Crystal & Space group & Theory & Bulk elastic modulus [GPa] \\
\hline
AlSrBa & P6₃/mmc & ML-r²SCAN & 19.2 \\
V₄Zn₂Ba₃ & C2/m & ML-r²SCAN & 27.5 \\
SrAu(BF4)F6 & R-3 & ML-r2SCAN+rVV10 & 23.8 \\
Zr₅Si₃O₁₆ & C2 & ML-r²SCAN & 194 \\
ZrSc & P31m & ML-r²SCAN & 72 \\
BaAu2Sn3 & P6/mmm & ML-r²SCAN & 60 \\
Mo2Si3 & I4/mmm & ML-r²SCAN & 225 \\
actinium triiodide & Cmcm & ML-r2SCAN+rVV10 & 19.7 \\